Task: estimate the ML-DFT-r2SCAN result for orthorhombic Ho3Ag3Ga8 (space group #71).
Answer: Young's modulus 126 GPa

Task: estimate the ML-r²SCAN+rVV10 result for monoclinic TeP2 (space group #3).
Answer: Young's modulus 39 GPa

Q: What does ML-DFT-r2SCAN give for monoclinic Sr3Ru4Si2 (space group #12)?
A: The Young's modulus is 80 GPa.

Task: estimate the ML-DFT-r2SCAN result for orthorhombic CsTmMnSe3 (space group #63).
Answer: Young's modulus 42 GPa